YVO4 [Cmcm], (112) surface, from the bulk band edges
functional: ML-r²SCAN
E_vac − E_VBM: 7.8 eV